Crystal; Symmetry; Case; Method; Remark; Result
crystalline Si3Re on top of amorphous Al2O3, with 7 interfacial O atoms per nm²; -; -; ML-r²SCAN; a learned potential made the glass; unrelaxed work of separation 2.1 J/m²
AuCe2Ni3Sn4; P-4m2; -; ML-r²SCAN; -; bulk modulus 100 GPa
Li2MgAlSb2; I-42d; -; ML-HSE; -; predicted band gap 0.0 eV
Rb2S4Se; P21/c; -; ML-r2SCANh; without LO-TO splitting; top optical phonon 482 cm-1
amorphous Si–As–Te (5 at.% Si, 24 at.% As and 71 at.% Te); -; -; ML-r2SCAN+D3; a learned potential made the glass; predicted gap without tail states 1.0 eV
W/3C-SiC(110); -; -; ML-r2SCAN with HSE06 band edges; this method failed a lab check; electron barrier 0.5 eV
RhSbY2(160) surface; Amm2; -; ML-r²SCAN; -; adsorption energy of CO by r2SCAN -2.4 eV
Au9Pd4Sr; I4/mcm; -; ML-r²SCAN; -; predicted band gap 0.0 eV
Al2InSb3; I-4m2; temperature: 300; ML-r2SCAN+rVV10; -; mean lattice thermal conductivity with one isotope of each element at 300 K by the Boltzmann equation in r2SCAN 17 W/(m K)
F16Mg7Sr(331) surface; Fm-3m; -; ML-r²SCAN; -; surface energy 0.7 J/m2
strontium oxyorthosilicate; I4/mcm; -; ML-r2SCAN0; -; static permittivity 16
caesium; R-3m; dilute Sn solute; ML-r2SCAN+rVV10; -; heat of solution from its element 0.1 eV
BaGe0.75Hf0.25O3/YLu0.75Ga0.25O3 heterostructure grown on KTaO3(001); -; -; an ML model of a dielectric-dependent hybrid + spin-orbit coupling; this method failed a lab check; electron barrier from the first layer into the second 2.9 eV
SrIn5W2O12Cl5; P-1; (100) surface; ML-r2SCAN+rVV10; -; ionization energy 7.8 eV
perovskite CrInO3; -; -; ML-r2SCAN+U, with HSE06's ε∞; -; static permittivity 24
Al2Ga2GdO12Rh3; R-3m; -; ML-r²SCAN; -; mean electron mass 1.7 m_e
ZrSiO4; I41/amd; interstitial O; ML-r2SCAN with HSE06 band edges; further charges may be stable; transition level above valence band (0/-1) 3.1 eV
β-In0.5Al0.5GaO3/β-AlGa0.75In0.25O3 heterostructure grown on β-Ga2O3(−201); -; -; an ML model of a dielectric-dependent hybrid + spin-orbit coupling; this method failed a lab check; electron barrier from the first layer into the second 0.5 eV
ZrO2(001) (tetragonal zirconia type)/Al(001) interface; -; -; ML-r2SCAN+rVV10; this method failed a lab check; work of separation 1.2 J/m²
AlAsF6(01-12) surface; R-3; from the bulk band edges; ML-r2SCAN+rVV10; -; ionization energy 8.6 eV
crystalline Ca3HfC4 on top of amorphous ZrO2; -; -; ML-r²SCAN; a learned potential made the glass; unrelaxed work of separation 3.4 J/m²
Al2MgSc(111) surface; P4/mmm; -; an ML model of the study of adsorption in HSE06 (starting from r2SCAN's structures); -; adsorption energy of H by HSE06 -0.7 eV
K8N2Po; I41md; -; ML-r²SCAN; -; mean electron mass 0.3 m_e
SrMgCdP2; Cm; (401) surface; ML-r2SCAN+rVV10; -; surface energy 0.8 J/m2
Cd0.3125Hg0.6875Te/ZnTe heterostructure grown on CdTe(001); -; -; ML-HSE06 + spin-orbit coupling; this method failed a lab check; electron barrier from the first layer into the second 1.2 eV
InNbRh2(111) surface; Fm-3m; -; ML-RPBE; -; adsorption energy of OH by RPBE -0.6 eV
CaPd4S8Sb; R3m; -; ML-r2SCAN+rVV10; -; plasma frequency 1.8 eV
amorphous Ge–Si–Sb–Te–Se (34 at.% Ge, 9 at.% Si, 24 at.% Sb, 8 at.% Te and 25 at.% Se); -; -; ML-r2SCAN+D3; a learned potential made the glass; predicted gap without tail states 1.1 eV
BaLa2O4; P3m1; -; ML-r²SCAN; without LO-TO splitting; top optical phonon 512 cm-1
Ni8Sc3SnTi2W5; Pmm2; -; ML-r²SCAN; -; bulk modulus 190 GPa
Bi2Te2Se(0001)/GaAs(100) stack, lattice match 2; -; -; ML-r2SCAN+rVV10 with HSE06 band edges; -; valence offset (film less substrate) -1.0 eV
AlMoW; Imma; -; ML-GGA-PBEsol; -; shear modulus 108 GPa